{"formula": "Ba3PdCu", "sg": "P21/m", "case": "neutral Pd monovacancy (VPd), under palladium-rich conditions", "xc": "ML-DFT (r2SCAN)", "formation energy [eV]": 1.22}
{"formula": "BL Nb2GeCl4", "xc": "ML-r2SCAN+rVV10", "remark": "this method failed a lab check", "work of separation [J/m²]": 0.237}
{"formula": "NbAl2Si4W2", "sg": "I41/a", "xc": "ML-DFT (r2SCAN)", "plasma frequency [eV]": 2.94}
{"formula": "LiZn10Ge2", "sg": "Immm", "xc": "ML-DFT (r2SCAN)", "shear modulus [GPa]": 23.9}
{"formula": "bilayer Lu2SiBr2", "xc": "ML-r2SCAN+rVV10", "remark": "this method failed a lab check", "work of separation [J/m²]": 0.233}
{"formula": "amorphous As8Ge4Sb5Se83", "xc": "ML-r2SCAN+rVV10", "remark": "a learned potential made the glass", "formation energy [eV/atom]": 0.01}
{"formula": "Tl3TcF7", "sg": "Cm", "xc": "ML-r2SCAN+rVV10", "formation energy [eV/atom]": -2.24}
{"formula": "Rb2CaUSe4", "sg": "P2/m", "case": "(20-1) surface", "xc": "ML-r2SCAN+rVV10", "ionization energy [eV]": 3.09}
{"formula": "single-layer SnO supported on Cr(100)", "xc": "ML-r2SCAN+rVV10", "unrelaxed work of separation [J/m²]": 2.53}
{"formula": "Pmmn RuB2(110) on Fm-3m TaN(100)", "xc": "ML-r2SCAN+rVV10", "remark": "this method failed a lab check", "work of separation [J/m²]": 3.04}
{"formula": "fluorine in copper at 400 K", "xc": "ML-DFT (r2SCAN)", "free energy of segregation to grain boundaries [eV]": -1.01}
{"formula": "Fe3PdSb4", "sg": "P63/mmc", "xc": "ML-hybrid DFT (HSE06)", "predicted band gap [eV]": 0.00}